CuZn on Ge(110) by ML-r²SCAN with HSE06 band edges (remark: this method failed a lab check) => electron barrier 0.57 eV
PdH on ZnTe(001) by ML-r²SCAN with HSE06 band edges (remark: this method failed a lab check) => electron barrier 1.15 eV